Machine-learning estimates, not calculations

ML-r2SCAN+rVV10 gives I4/mmm WSi2(001) on Pa-3 MgSe2(100) (remark: this method failed a lab check: work of separation) a work of separation of 1.24 J/m². ML-r2SCAN+rVV10 gives hexagonal NiSb (10-10) grown on cubic YIr2 (100) a work of separation of 2.91 J/m².